A fitted model's guesses for possibly hypothetical materials

With ML-r2SCAN+rVV10 shifted to the HSE06 gap, we obtain for monoclinic Sr2ZnAsP in P21/m, monoclinic an E_onset (direct absorption, α = 1/μm) of 1.61 eV.

With ML-r2SCAN+rVV10, we obtain for orthorhombic Ga2Te3 (gallium(III) telluride) in Pnma, orthorhombic a hole effective mass along the c axis of 1.53 m₀.

Calculations on cubic Cd3PtS4 in P-43m, cubic with ML-r2SCAN+rVV10 yield a V/N of 23.4 Å^3/atom.

With ML-r2SCAN+rVV10, we obtain for triclinic TaSbH4I4 in P-1, triclinic a S-wave velocity VS of 1.152 km s⁻¹.

Calculations on SrAcScO4 in I4mm with ML-DFT-r2SCAN yield a m* of holes parallel to the (001) plane of 2.81 m₀.

With ML-r2SCAN+rVV10, we obtain for PtSi (101) on a LaLuO3 (111) substrate an interface dipole (ID) of 2.71 eV.

With ML-r2SCAN with HSE06 band edges, we obtain for an YAu/diamond (110) Schottky junction (remark: this method failed a lab check) a hole injection barrier of 1.06 eV.

Calculations on orthorhombic Rb5ScO2(CO3) in Pmm2, orthorhombic with ML-r2SCAN with spin–orbit coupling yield a SOC-induced conduction-band spin splitting of 0.0 meV.